Properties predicted by machine learning for real and hypothetical materials (not calculations):

## ZnIn3SbSe4 (space group C2/c)
ML-r2SCAN results
shear modulus of elasticity: 16.0 GPa